Machine-learning estimates, not calculations

P42/mnm SnO2(101) on I4/mcm KInTe2(211) / estimated r2SCAN+rVV10 / interfacial work of separation 0.93 J m⁻²